Neural-network predictions for materials that may not exist

amorphous gallium silicon oxide (Ga0.91Si0.09O1.545) | ML-r2SCAN (remark: a learned potential made the glass) | static dielectric constant ε0 10.4
amorphous Bi75Mo14Ti11 oxide | ML-r2SCAN (remark: a learned potential made the glass) | static dielectric constant ε0 27.0
amorphous Zn43Si30Zr27 oxide | ML-r2SCAN (remark: a learned potential made the glass) | static dielectric constant ε0 12.3
amorphous Zn48In31Si21 oxide | ML-r2SCAN (remark: a learned potential made the glass) | static dielectric constant ε0 11.8
amorphous aluminum calcium boron oxide (Ca/(Al+Ca+B) = 0.3, B/(Al+Ca+B) = 0.2) | ML-r2SCAN (remark: a learned potential made the glass) | static dielectric constant ε0 8.6
amorphous B-La-Al-O (cation ratio B:La:Al = 81:13:6) | ML-r2SCAN (remark: a learned potential made the glass) | static dielectric constant ε0 6.54
amorphous Al60Te40 oxide | ML-r2SCAN (remark: a learned potential made the glass) | static dielectric constant ε0 11.8
amorphous Ta79Si21 oxynitride with 25% N | ML-r2SCAN (remark: a learned potential made the glass) | static dielectric constant ε0 17.3
amorphous Ga38Te24Se38 | ML-r2SCAN (remark: a learned potential made the glass) | static dielectric constant ε0 13.4
amorphous indium tungsten magnesium zinc oxide (W/(In+W+Mg+Zn) = 0.19, Mg/(In+W+Mg+Zn) = 0.16, Zn/(In+W+Mg+Zn) = 0.15) | ML-r2SCAN (remark: a learned potential made the glass) | static dielectric constant ε0 15.8
amorphous hafnium aluminum silicon oxide (Al/(Hf+Al+Si) = 0.3, Si/(Hf+Al+Si) = 0.11) | ML-r2SCAN (remark: a learned potential made the glass) | static dielectric constant ε0 14.0
amorphous Te-Sn-Al (37 at.% Sn and 7 at.% Al, balance Te) | ML-r2SCAN (remark: a learned potential made the glass) | static dielectric constant ε0 34.1
amorphous Se-Te-Ti-Sb (22 at.% Te, 14 at.% Ti and 7 at.% Sb, balance Se) | ML-r2SCAN (remark: a learned potential made the glass) | static dielectric constant ε0 22.8
amorphous Nb51S32Ta17 oxide | ML-r2SCAN (remark: a learned potential made the glass) | static dielectric constant ε0 16.6
amorphous Zn63Ge27W10 oxide | ML-r2SCAN (remark: a learned potential made the glass) | static dielectric constant ε0 11.7
amorphous silicon barium zirconium oxide (Ba/(Si+Ba+Zr) = 0.37, Zr/(Si+Ba+Zr) = 0.15) | ML-r2SCAN (remark: a learned potential made the glass) | static dielectric constant ε0 10.8